amorphous germanium-tellurium-selenium (41 at.% Ge, 49 at.% Te and 10 at.% Se)
functional: ML-r2SCAN+D3
remark: a learned potential made the glass
formation energy: 0.02 eV/atom

amorphous germanium-antimony-tellurium-sulfur (45 at.% Ge, 23 at.% Sb, 16 at.% Te and 16 at.% S)
functional: ML-r2SCAN+rVV10
remark: a learned potential made the glass
Young's modulus: 37.9 GPa

Hf5Zr15B4Pt12 (0001) surface (R3m)
functional: ML-r2SCAN
work function: 3.75 eV

Cs8Rb3NaTl4Bi8 (P-1)
functional: ML-r2SCAN+rVV10
hole effective mass mp*: 2.04 m_0

C14H18V2OS (P-1)
functional: ML-r2SCAN+rVV10
hole effective mass mp*: 18.6 m_0

indium monoxide (InO) (I4/mmm), C_O defect, under the most favorable growth conditions for the defect
functional: ML-r2SCAN with HSE06 band edges
remark: further charges may be stable
ΔHf (EF = E_VBM + Eg/2): 4.35 eV

Ca11CrGa2SnN12 (210) surface (P2/m)
functional: ML-r2SCAN
H adsorption energy (r2SCAN): -1.12 eV

film of Pt3Sn (111) on NiSi (111)
functional: ML-r2SCAN+rVV10
remark: this method failed a lab check
work of separation W_sep: 3.17 J/m^2

K2Hf3O6(O2) (Pmmn)
functional: ML-r2SCAN
G: 33.0 GPa

Co host with Pd solute at T = 650 K
functional: ML-r2SCAN
free energy of solute segregation to grain boundaries: -0.31 eV

Sb2Te3 (0001) on a CuInSe2 (103) substrate
functional: ML-r2SCAN+rVV10 with HSE06 band edges
valence band offset of the film with respect to the substrate: 0.25 eV

LiHgAsSe4 (I-4)
functional: ML-r2SCAN+rVV10
ΔEf: -0.39 eV/atom

CdSb-type zinc monoarsenide, Ga_As defect
functional: ML-DD-RSH-CAM
remark: further charges may be stable
charge-state transition level (0/-) referenced to the VBM: 0.17 eV

Ca (100)/GaAs (110) interface, coincidence cell 3
functional: ML-r2SCAN+rVV10
remark: this method failed a lab check
work of separation W_sep: 1.75 J/m^2

amorphous Si36Ir24Se12S28
functional: ML-r2SCAN+D3
remark: a learned potential made the glass
formation energy: -0.80 eV/atom

ZrGe4Sn3O12 (P-1)
functional: ML-PBEsol
bulk modulus K: 32.8 GPa

CaTcF6 (R-3)
functional: ML-r2SCAN
predicted band gap Eg: 2.77 eV

Hf2Fe6H (Fm-3m)
functional: ML-r2SCAN
bulk modulus K: 158 GPa

amorphous Al41.9Y2.2O35.2N20.7
functional: ML-r2SCAN
remark: a learned potential made the glass
formation energy: -2.39 eV/atom

TbCoGa5 (P4/mmm)
functional: ML-r2SCAN
remark: 4f levels left out
predicted band gap Eg: 0.00 eV

Cu2HgSiSe4 (I-42m), temperature: 300
functional: ML-r2SCAN+rVV10
isotopically pure average lattice thermal conductivity at 300 K (r2SCAN, BTE): 1.36 W/(m K)

Sc2O2S (0001) on a MoSe2 (0001) substrate
functional: ML-r2SCAN+rVV10 with HSE06 band edges
valence band offset of the film with respect to the substrate: -0.54 eV

potassium zinc phosphate (KZnPO4) (P2_1)
functional: ML-r2SCAN
hole effective mass mp*: 7.2 m_0

Y3Al8Ga4Co3Rh6 (R-3m)
functional: ML-r2SCAN
predicted band gap Eg: 0.00 eV